La₄Sc₄TaAlO₁₆ (P1̄, No. 2)
functional: ML-DFT-r2SCAN
elastic constant C44: 89 GPa

Hf6WNi (I4/mmm)
functional: ML-DFT-r2SCAN
elastic constant C44: 67 GPa